Predictions of a model fitted to DFT for real and hypothetical materials.

When CaMgSe2 (C2/c) is calculated with ML-r²SCAN+rVV10, the electron mass (along c) is 0.49 m_e.

When Ruddlesden–Popper Pb$_2$Cs$_3$Br$_7$ is calculated with ML-r²SCAN+rVV10, the electron mass (along c) is 7.2 m_e.

We ran ML-r²SCAN+rVV10 on CsAgPuS3 (Cmcm) and found that its electron mass (along c) is 6.8 m_e.

We ran ML-r²SCAN on TlAgSF6 (P312) and found that its electron mass (along c) is 1.17 m_e.

When Sr$_4$SbAsO (No. 107) is calculated with ML-r²SCAN, the electron mass (along c) is 0.94 m_e.

When K2AgTaS4 (Fddd) is calculated with ML-r²SCAN+rVV10, the electron mass (along c) is 5.1 m_e.

When HfDy$_3$Li$_3$S$_8$ (No. 166) is calculated with ML-r²SCAN, the electron mass (along c) is 0.85 m_e.

We ran ML-r²SCAN+rVV10 on YScH2Cl4 (P-6m2) and found that its electron mass (along c) is 7.4 m_e.